According to ML-r2SCAN+rVV10 with HSE06 band edges, the sinoite-type Si2N2O(110)–NiAl(110) interface has a Schottky barrier to the conduction band of 4.05 eV.
According to ML-r2SCAN+rVV10 with HSE06 band edges, a Br-for-Te substitution in AlZnSbTe [R3m] (growth conditions giving the lowest defect formation energy) (remark: further charges may be stable) has a defect formation energy with E_F halfway between the VBM and CBM of 1.17 eV.
According to an ML model of a dielectric-dependent hybrid with spin–orbit coupling, the junction between β-AlGaO3 and β-(Al0.75Ga0.25)2O3 on a (001) β-Ga2O3 substrate (remark: this method failed a lab check) has a valence band offset E_v(β-AlGaO3) − E_v(β-Al1.5Ga0.5O3) of 0.17 eV.
According to ML-r2SCAN+rVV10, the rutile-type IrO2(110)–Mo(110) interface (remark: this method failed a lab check) has an ideal work of separation of 4.10 J/m2.
At the ML-r2SCAN+rVV10 level, the (001) surface of PtAu6Zn [I4/mmm] shows a γ_surf of 1.34 J/m2.
At the ML-HSE06 hybrid DFT level, potassium zinc zirconium sulfide (K2Zn2ZrS5) [Cmc2_1] shows an ε_inf of 4.89.
According to an ML model of a dielectric-dependent hybrid with spin–orbit coupling, SrHfO3/PbSn0.5Ti0.5O3 on BaZr0.75Sn0.25O3(001) (remark: this method failed a lab check) has a valence band offset E_v(SrHfO3) − E_v(PbSn0.5Ti0.5O3) of -1.10 eV.
At the ML-r2SCAN+D3 level, a-Ga–Si–As–Te–Se (4 at.% Ga, 9 at.% Si, 14 at.% As, 21 at.% Te and 52 at.% Se) (remark: a learned potential made the glass) shows a formation energy per atom of -0.13 eV per atom.
At the ML-HSE06 hybrid DFT level, LiGeSeS(1-10) surface [P1] (from the bulk band edges) shows an E_vac − E_VBM of 6.06 eV.
At the ML-r2SCAN+rVV10 with HSE06 band edges level, monolayer SnS on NbSe2 (remark: this method failed a lab check) shows a Schottky barrier to the conduction band of 1.87 eV.
At the ML-r2SCAN meta-GGA level, the (110) surface of Mg5Co4 [I4/mmm] shows an energy of chlorine adsorption with the regularized-restored SCAN (r²SCAN) functional of -2.26 eV.
According to ML-r2SCAN meta-GGA, the (11-24) face of palladium hafnium oxide (PdHf2O6) [P-31c] (from the bulk band edges) has an E_vac − E_VBM of 7.10 eV.
At the ML-r2SCAN+rVV10 on a learned potential's paths level, Te_i migration in bismuth aluminum telluride (BiAl3Te6) [P-31c] (path: the easiest) shows a diffusion energy barrier of 0.42 eV.
At the ML-r2SCAN meta-GGA level, the Pd-Hf-Au-Ga compound PdHfAu2Ga2 [P-6m2] shows a bulk elastic modulus of 146 GPa.
According to an ML model of a learned potential, a-MgSiSrOx (Mg:Si:Sr = 60:32:8) has a ρ of 2.99 g cm⁻³.
At the ML-r2SCAN+rVV10 level, Mg6SnBi2 [Immm] shows a bulk elastic modulus of 38.9 GPa.